Estimates for ideal, clean interfaces

Within surrogate r2SCAN+rVV10, a CoPt (001) (P4/mmm)/Ru2B3 (10-11) (P6_3/mmc) junction is found to have a work of separation of 4.8 J/m².